Estimated by a model fitted to DFT

cubic YSe(100) on a tetragonal Ba2CaWO6(112) substrate by ML-r2SCAN+rVV10 (remark: this method failed a lab check: work of separation) → interfacial work of separation 1.29 J/m²
hexagonal Cd(10-10) on a cubic ScS(100) substrate by ML-r2SCAN+rVV10 → interfacial work of separation 0.81 J/m²
foordite SnNb2O6(100) on a trigonal AlPO4(10-10) substrate by ML-r2SCAN+rVV10 → interfacial work of separation 0.3 J/m²
C15 NdMg2(100) on a cubic ZrC(100) substrate by ML-r2SCAN+rVV10 → interfacial work of separation 1.91 J/m²
rhombohedral NiS(11-20) on a rhombohedral Bi(0001) substrate by ML-r2SCAN+rVV10 → interfacial work of separation 0.51 J/m²
C2/m Pt3Si(11-1) on Pnma SrCaSi(001) by ML-r2SCAN+rVV10 (remark: this method failed a lab check: work of separation) → interfacial work of separation 2.68 J/m²
orthorhombic Pd3S(001) on a cubic GaSb(110) substrate by ML-r2SCAN+rVV10 (remark: this method failed a lab check: work of separation) → interfacial work of separation 1.9 J/m²
orthorhombic FeAl6(111) on a cubic BaTe(100) substrate by ML-r2SCAN+rVV10 (remark: this method failed a lab check: work of separation) → interfacial work of separation 0.73 J/m²
fcc Au(100) on a cubic PtSn2(110) substrate by ML-r2SCAN+rVV10 → interfacial work of separation 1.93 J/m²
fcc Au(110) on an orthorhombic CaCl2(110) substrate by ML-r2SCAN+rVV10 (remark: this method failed a lab check: work of separation) → interfacial work of separation 0.44 J/m²
α2-Ti3Al(0001) on a WC-type MoP(0001) substrate by ML-r2SCAN+rVV10 → interfacial work of separation 5.17 J/m²
Pm-3n Mo3Ge(110) on R-3m PdCoO2(01-12) by ML-r2SCAN+rVV10 → interfacial work of separation 3.2 J/m²
AgMg(110)/V-terminated V3Si(111) interface by ML-r2SCAN+rVV10 (remark: this method has passed no lab check, and failed one on pairs that react) → interfacial work of separation 2.52 J/m²
Mn5Si3-type Y5Si3(0001) on a CsCl-type TbZn(111) substrate by ML-r2SCAN+rVV10 → interfacial work of separation 2.6 J/m²
hexagonal Nb2GaC(0001) on a tetragonal TiSb2(101) substrate by ML-r2SCAN+rVV10 → interfacial work of separation 3.52 J/m²
rutile RuO2(110) on a hexagonal Zr(10-10) substrate by ML-r2SCAN+rVV10 → interfacial work of separation 6.24 J/m²
CoAl(110) on W5Si3(101) (W5Si3 structure) by ML-r2SCAN+rVV10 (remark: this method has passed no lab check, and failed one on pairs that react) → interfacial work of separation 3.99 J/m²
TiO2(110) [P4_2/mnm] on a rhombohedral TlBiS2(0001) substrate by ML-r2SCAN+rVV10 → interfacial work of separation 0.26 J/m²
Fm-3m Cu(110) on Pbcn Rh2S3(010) by ML-r2SCAN+rVV10 (remark: this method failed a lab check: work of separation) → interfacial work of separation 2.43 J/m²
columbite CaNb2O6(010) on an orthorhombic OsP2(010) substrate by ML-r2SCAN+rVV10 → interfacial work of separation 0.83 J/m²
hexagonal Ho(0001) on a rhombohedral B6As(10-11) substrate by ML-r2SCAN+rVV10 (remark: this method failed a lab check: work of separation) → interfacial work of separation 3.93 J/m²
α-Ga(111) on a rhombohedral RbLuS2(10-14) substrate by ML-r2SCAN+rVV10 (remark: this method failed a lab check: work of separation) → interfacial work of separation 0.63 J/m²
orthorhombic TlI(010) on a trigonal CaSb2O6(10-11) substrate by ML-r2SCAN+rVV10 → interfacial work of separation 0.42 J/m²
orthorhombic Cr3C2(101) on a cubic LaP(100) substrate by ML-r2SCAN+rVV10 (remark: this method failed a lab check: work of separation) → interfacial work of separation 2.6 J/m²